Surrogate-model predictions

## cubic YMg (100)/hexagonal ZrB$_{2}$ (11$\bar{2}$0)
surrogate r²SCAN+rVV10 results
work of separation: 3.43 J/m²

## Pnma HfSi(001) on I41md TaAs(103)
surrogate r²SCAN+rVV10 results
work of separation: 2.1 J/m²

## hexagonal Ti (0001)/cubic Xe (100)
surrogate r²SCAN+rVV10 results
remark: this method failed a lab check: work of separation
work of separation: 0.2 J/m²

## orthorhombic Pd$_{3}$S (110)/tetragonal FeNi (001)
surrogate r²SCAN+rVV10 results
work of separation: 3.75 J/m²

## face-centered cubic Al (111)/pyrite CoS$_{2}$ (100)
surrogate r²SCAN+rVV10 results
work of separation: 1.58 J/m²

## tetragonal BaWO$_{4}$ (101)/tetragonal LuVO$_{4}$ (110)
surrogate r²SCAN+rVV10 results
work of separation: 0.58 J/m²

## Pb (111)/LiCl (001)
surrogate r²SCAN+rVV10 results
remark: this method failed a lab check: a work of adhesion's change between two substrates
work of separation: 0.27 J/m²

## Rh (001)/SrMoO$_{4}$ (112)
surrogate r²SCAN+rVV10 results
remark: this method failed a lab check: a work of adhesion's change between two substrates
work of separation: 1.03 J/m²

## tetragonal Ir$_{3}$Si (110)/monoclinic Nb$_{6}$C$_{5}$ (110)
surrogate r²SCAN+rVV10 results
work of separation: 5.4 J/m²

## P63/mmc Ti(10-10) on F-43m YPtSb(100)
surrogate r²SCAN+rVV10 results
remark: this method failed a lab check: work of separation
work of separation: 3.23 J/m²

## I4/mcm CuAl2(211) on I-43d Th3P4(110)
surrogate r²SCAN+rVV10 results
remark: this method failed a lab check: work of separation
work of separation: 1.89 J/m²

## P4/nmm AgLaOS(102) on F-43m GaSb(100)
surrogate r²SCAN+rVV10 results
work of separation: 0.8 J/m²

## orthorhombic NiSi (001)/cubic Sc$_{2}$O$_{3}$ (110)
surrogate r²SCAN+rVV10 results
remark: this method failed a lab check: work of separation
work of separation: 2.14 J/m²

## orthorhombic HfSi (001)/hexagonal Pm (0001)
surrogate r²SCAN+rVV10 results
work of separation: 2.51 J/m²

## Imm2 Cu2SnTe3(010) on I-42d CdSnAs2(101)
surrogate r²SCAN+rVV10 results
remark: this method failed a lab check: work of separation
work of separation: 0.54 J/m²

## Ca (001)/B-terminated VB$_{2}$ (0001)
surrogate r²SCAN+rVV10 results
remark: this method has passed no lab check, and failed one on pairs that react
work of separation: 2.97 J/m²

## cubic NaCl (100)/emplectite BiCuS$_{2}$ (001)
surrogate r²SCAN+rVV10 results
work of separation: 0.24 J/m²

## hexagonal Na$_{3}$P (0001)/hexagonal MoSe$_{2}$ (0001)
surrogate r²SCAN+rVV10 results
work of separation: 0.41 J/m²

## hexagonal TaB$_{2}$ (10$\bar{1}$1)/cubic InSb (110)
surrogate r²SCAN+rVV10 results
remark: this method failed a lab check: work of separation
work of separation: 1.07 J/m²

## Fm-3m ZrC(100) on Pnma Sb2Se3(100)
surrogate r²SCAN+rVV10 results
remark: this method failed a lab check: work of separation
work of separation: 0.59 J/m²

## orthorhombic Pd$_{2}$B (101)/face-centered cubic Rh (110)
surrogate r²SCAN+rVV10 results
work of separation: 4.12 J/m²

## Fm-3m Pb(100) on R-3c AlF3(01-12)
surrogate r²SCAN+rVV10 results
remark: this method failed a lab check: work of separation
work of separation: 0.25 J/m²

## R-3m RbHoO2(10-14) on P-3m1 SnSe2(0001)
surrogate r²SCAN+rVV10 results
work of separation: 0.45 J/m²

## orthorhombic ZrPtGe (101)/chalcopyrite MgGeP$_{2}$ (110)
surrogate r²SCAN+rVV10 results
remark: this method failed a lab check: work of separation
work of separation: 2.2 J/m²

## hexagonal PdTe (0001)/monoclinic CuAl (001)
surrogate r²SCAN+rVV10 results
work of separation: 2.89 J/m²

## hexagonal ZnO (10$\bar{1}$0)/cubic Na$_{2}$S (111)
surrogate r²SCAN+rVV10 results
work of separation: 0.8 J/m²

## Pm-3n W(111) on Fm-3m Cu(110)
surrogate r²SCAN+rVV10 results
work of separation: 4.79 J/m²

## Ta (110)/Y$_{2}$SiO$_{5}$ (001)
surrogate r²SCAN+rVV10 results
remark: this method failed a lab check: a work of adhesion's change between two substrates
work of separation: 1.35 J/m²

## orthorhombic YGe (111)/chalcopyrite AgAlTe$_{2}$ (101)
surrogate r²SCAN+rVV10 results
remark: this method failed a lab check: work of separation
work of separation: 0.99 J/m²

## orthorhombic IrSi (011)/hexagonal LaSeF (0001)
surrogate r²SCAN+rVV10 results
remark: this method failed a lab check: work of separation
work of separation: 0.96 J/m²

## cubic SrO (100)/cubic FeSi (110)
surrogate r²SCAN+rVV10 results
work of separation: 1.07 J/m²

## A15 W (100)/cubic BaS (100)
surrogate r²SCAN+rVV10 results
remark: this method failed a lab check: work of separation
work of separation: 1.35 J/m²